# Neural-network predictions for possibly hypothetical materials

With ML-HSE06 with spin–orbit coupling, we obtain for the interface of In₀.₂₅Ga₀.₇₅As₀.₇₅Sb₀.₂₅ with GaAs₁₋ₓSbₓ (x = 0.625), (001) orientation, at the in-plane lattice constant of InP (remark: this method failed a lab check) a conduction band discontinuity ΔE_c (positive if higher in GaAs₀.₃₇₅Sb₀.₆₂₅) of 0.37 eV.
Calculations on the interface of InₓGa₁₋ₓAs (x = 0.4375) with ZnSe, (001) orientation, at the in-plane lattice constant of Al₀.₅Ga₀.₅As₀.₇₅Sb₀.₂₅ with ML-HSE06 with spin–orbit coupling (remark: this method failed a lab check) yield a conduction band discontinuity ΔE_c (positive if higher in ZnSe) of 0.52 eV.
With ML-HSE06 with spin–orbit coupling, we obtain for In0.4375Ga0.5625As0.9375Sb0.0625/In0.3125Al0.6875As0.8125P0.1875 on InP(001) (remark: this method failed a lab check) a conduction band discontinuity ΔE_c (positive if higher in In₀.₃₁₂₅Al₀.₆₈₇₅As₀.₈₁₂₅P₀.₁₈₇₅) of 0.79 eV.
With ML-HSE06 with spin–orbit coupling, we obtain for In0.125Ga0.875As/In0.25Al0.75As0.3125P0.6875 on In0.125Al0.875As(001) (remark: this method failed a lab check) a conduction band discontinuity ΔE_c (positive if higher in In₀.₂₅Al₀.₇₅As₀.₃₁₂₅P₀.₆₈₇₅) of 0.25 eV.
With ML-HSE06 with spin–orbit coupling, we obtain for the interface of In₀.₁₈₇₅Ga₀.₈₁₂₅As₀.₆₈₇₅Sb₀.₃₁₂₅ with In₀.₁₈₇₅Al₀.₈₁₂₅As₀.₅Sb₀.₅, (001) orientation, at the in-plane lattice constant of GaSb (remark: this method failed a lab check) a conduction band discontinuity ΔE_c (positive if higher in In₀.₁₈₇₅Al₀.₈₁₂₅As₀.₅Sb₀.₅) of 0.91 eV.
Calculations on the interface of Si₁₋ₓGeₓ (x = 0.71875) with Zn₀.₃₇₅Mg₀.₆₂₅S₀.₄₃₇₅Se₀.₅₆₂₅, (110) orientation, at the in-plane lattice constant of GaAs with ML-HSE06 with spin–orbit coupling (remark: this method failed a lab check) yield a conduction band discontinuity ΔE_c (positive if higher in Zn₀.₃₇₅Mg₀.₆₂₅S₀.₄₃₇₅Se₀.₅₆₂₅) of 0.22 eV.
With ML-HSE06 with spin–orbit coupling, we obtain for the interface of InₓAl₁₋ₓP (x = 0.5625) with AlAs₁₋ₓPₓ (x = 0.5625), (001) orientation, at the in-plane lattice constant of In₀.₁₈₇₅Al₀.₈₁₂₅P (remark: this method failed a lab check) a conduction band discontinuity ΔE_c (positive if higher in AlAs₀.₄₃₇₅P₀.₅₆₂₅) of -0.18 eV.
Calculations on Hg0.1875Zn0.8125S0.75Te0.25/Ge on In0.5625Al0.4375P(110) with ML-HSE06 with spin–orbit coupling (remark: this method failed a lab check) yield a conduction band discontinuity ΔE_c (positive if higher in Ge) of 0.06 eV.
With ML-HSE06 with spin–orbit coupling, we obtain for the interface of Al₀.₇₅Ga₀.₂₅As₀.₈₁₂₅P₀.₁₈₇₅ with InₓGa₁₋ₓP (x = 0.5625), (001) orientation, at the in-plane lattice constant of AlAs₀.₁₈₇₅P₀.₈₁₂₅ (remark: this method failed a lab check) a conduction band discontinuity ΔE_c (positive if higher in In₀.₅₆₂₅Ga₀.₄₃₇₅P) of 0.15 eV.
Calculations on In0.8125Al0.1875As0.375P0.625/In0.8125Al0.1875As0.6875Sb0.3125 on GaAs(001) with ML-HSE06 with spin–orbit coupling (remark: this method failed a lab check) yield a conduction band discontinuity ΔE_c (positive if higher in In₀.₈₁₂₅Al₀.₁₈₇₅As₀.₆₈₇₅Sb₀.₃₁₂₅) of -0.23 eV.
Calculations on the interface of In₀.₃₇₅Al₀.₃₇₅Ga₀.₂₅P with In₀.₆₈₇₅Al₀.₀₆₂₅Ga₀.₂₅As₀.₇₅Sb₀.₂₅, (001) orientation, at the in-plane lattice constant of In₀.₃₇₅Al₀.₆₂₅As with ML-HSE06 with spin–orbit coupling (remark: this method failed a lab check) yield a conduction band discontinuity ΔE_c (positive if higher in In₀.₆₈₇₅Al₀.₀₆₂₅Ga₀.₂₅As₀.₇₅Sb₀.₂₅) of -0.53 eV.
Calculations on GaAs0.125Sb0.875/InAs on GaAs(001) with ML-HSE06 with spin–orbit coupling (remark: this method failed a lab check) yield a conduction band discontinuity ΔE_c (positive if higher in InAs) of -0.75 eV.
Calculations on the interface of CdₓMg₁₋ₓS (x = 0.125) with Al₀.₆₂₅Ga₀.₃₇₅As₀.₅P₀.₅, (001) orientation, at the in-plane lattice constant of GaAs with ML-HSE06 with spin–orbit coupling (remark: this method failed a lab check) yield a conduction band discontinuity ΔE_c (positive if higher in Al₀.₆₂₅Ga₀.₃₇₅As₀.₅P₀.₅) of -0.12 eV.
Calculations on In0.3125Al0.6875As/GaAs on AlAs0.5625Sb0.4375(001) with ML-HSE06 with spin–orbit coupling (remark: this method failed a lab check) yield a conduction band discontinuity ΔE_c (positive if higher in GaAs) of -0.54 eV.
With ML-HSE06 with spin–orbit coupling, we obtain for Hg0.4375Zn0.4375Cd0.125Te/CdTe on CdTe(001) (remark: this method failed a lab check) a conduction band discontinuity ΔE_c (positive if higher in CdTe) of 0.40 eV.
With ML-HSE06 with spin–orbit coupling, we obtain for In0.125Ga0.875As/In0.25Ga0.75As0.4375Sb0.5625 on GaAs(001) (remark: this method failed a lab check) a conduction band discontinuity ΔE_c (positive if higher in In₀.₂₅Ga₀.₇₅As₀.₄₃₇₅Sb₀.₅₆₂₅) of 0.16 eV.
With ML-HSE06 with spin–orbit coupling, we obtain for Zn0.5Cd0.5S0.1875Se0.5625Te0.25/In0.125Al0.875As0.1875Sb0.8125 on InAs0.875P0.125(001) (remark: this method failed a lab check) a conduction band discontinuity ΔE_c (positive if higher in In₀.₁₂₅Al₀.₈₇₅As₀.₁₈₇₅Sb₀.₈₁₂₅) of 0.89 eV.
Calculations on Cd0.25Mg0.75Se0.75Te0.25/Al0.5Ga0.5Sb on InAs(001) with ML-HSE06 with spin–orbit coupling (remark: this method failed a lab check) yield a conduction band discontinuity ΔE_c (positive if higher in Al₀.₅Ga₀.₅Sb) of 0.40 eV.
With ML-HSE06 with spin–orbit coupling, we obtain for the interface of HgₓZn₁₋ₓS (x = 0.5) with AlAs₁₋ₓPₓ (x = 0.9375), (001) orientation, at the in-plane lattice constant of In₀.₃₁₂₅Ga₀.₆₈₇₅P (remark: this method failed a lab check) a conduction band discontinuity ΔE_c (positive if higher in AlAs₀.₀₆₂₅P₀.₉₃₇₅) of 0.62 eV.
Calculations on Al0.875Ga0.125As/GaAs0.125P0.875 on AlSb(001) with ML-HSE06 with spin–orbit coupling (remark: this method failed a lab check) yield a conduction band discontinuity ΔE_c (positive if higher in GaAs₀.₁₂₅P₀.₈₇₅) of -0.39 eV.
With ML-HSE06 with spin–orbit coupling, we obtain for the interface of Al₀.₃₇₅Ga₀.₆₂₅As₀.₇₅P₀.₂₅ with In₀.₅Al₀.₅As₀.₁₈₇₅P₀.₈₁₂₅, (001) orientation, at the in-plane lattice constant of GaAs (remark: this method failed a lab check) a conduction band discontinuity ΔE_c (positive if higher in In₀.₅Al₀.₅As₀.₁₈₇₅P₀.₈₁₂₅) of -0.12 eV.
With ML-HSE06 with spin–orbit coupling, we obtain for the interface of In₀.₆₂₅Al₀.₀₆₂₅Ga₀.₃₁₂₅P with Si₁₋ₓSnₓ (x = 0.125), (110) orientation, at the in-plane lattice constant of Si (remark: this method failed a lab check) a conduction band discontinuity ΔE_c (positive if higher in Si₀.₈₇₅Sn₀.₁₂₅) of -0.36 eV.
With ML-HSE06 with spin–orbit coupling, we obtain for the interface of InₓGa₁₋ₓAs (x = 0.6875) with Hg₀.₄₃₇₅Zn₀.₂₅Mg₀.₃₁₂₅Se, (001) orientation, at the in-plane lattice constant of In₀.₈₇₅Al₀.₁₂₅As (remark: this method failed a lab check) a conduction band discontinuity ΔE_c (positive if higher in Hg₀.₄₃₇₅Zn₀.₂₅Mg₀.₃₁₂₅Se) of 0.17 eV.
With ML-HSE06 with spin–orbit coupling, we obtain for the interface of CdSe with In₀.₆₂₅Al₀.₃₇₅P₀.₅Sb₀.₅, (110) orientation, at the in-plane lattice constant of InAs (remark: this method failed a lab check) a conduction band discontinuity ΔE_c (positive if higher in In₀.₆₂₅Al₀.₃₇₅P₀.₅Sb₀.₅) of 0.68 eV.
With ML-HSE06 with spin–orbit coupling, we obtain for the interface of InₓGa₁₋ₓAs (x = 0.875) with In₀.₄₃₇₅Al₀.₅₆₂₅As₀.₈₁₂₅Sb₀.₁₈₇₅, (001) orientation, at the in-plane lattice constant of InP (remark: this method failed a lab check) a conduction band discontinuity ΔE_c (positive if higher in In₀.₄₃₇₅Al₀.₅₆₂₅As₀.₈₁₂₅Sb₀.₁₈₇₅) of 0.78 eV.
Calculations on GaAs0.25P0.75/In0.1875Al0.25Ga0.5625As0.25P0.75 on GaAs(001) with ML-HSE06 with spin–orbit coupling (remark: this method failed a lab check) yield a conduction band discontinuity ΔE_c (positive if higher in In₀.₁₈₇₅Al₀.₂₅Ga₀.₅₆₂₅As₀.₂₅P₀.₇₅) of 0.08 eV.
Calculations on InAs0.3125P0.6875/InAs0.25P0.75 on InP(001) with ML-HSE06 with spin–orbit coupling (remark: this method failed a lab check) yield a conduction band discontinuity ΔE_c (positive if higher in InAs₀.₂₅P₀.₇₅) of 0.03 eV.
Calculations on the interface of HgₓMg₁₋ₓTe (x = 0.625) with CdSe₁₋ₓTeₓ (x = 0.3125), (110) orientation, at the in-plane lattice constant of InAs with ML-HSE06 with spin–orbit coupling (remark: this method failed a lab check) yield a conduction band discontinuity ΔE_c (positive if higher in CdSe₀.₆₈₇₅Te₀.₃₁₂₅) of -0.22 eV.
Calculations on AlAs0.8125P0.1875/Ge on AlAs0.5625P0.4375(001) with ML-HSE06 with spin–orbit coupling (remark: this method failed a lab check) yield a conduction band discontinuity ΔE_c (positive if higher in Ge) of 0.21 eV.
Calculations on the interface of AlₓGa₁₋ₓAs (x = 0.8125) with GaAs, (110) orientation, at the in-plane lattice constant of Sn with ML-HSE06 with spin–orbit coupling (remark: this method failed a lab check) yield a conduction band discontinuity ΔE_c (positive if higher in GaAs) of -0.66 eV.
Calculations on the interface of AlSb with InAs₁₋ₓPₓ (x = 0.625), (001) orientation, at the in-plane lattice constant of InAs with ML-HSE06 with spin–orbit coupling (remark: this method failed a lab check) yield a conduction band discontinuity ΔE_c (positive if higher in InAs₀.₃₇₅P₀.₆₂₅) of -1.09 eV.
With ML-HSE06 with spin–orbit coupling, we obtain for ZnS0.625Se0.0625Te0.3125/In0.4375Al0.125Ga0.4375P on GaP(001) (remark: this method failed a lab check) a conduction band discontinuity ΔE_c (positive if higher in In₀.₄₃₇₅Al₀.₁₂₅Ga₀.₄₃₇₅P) of -0.06 eV.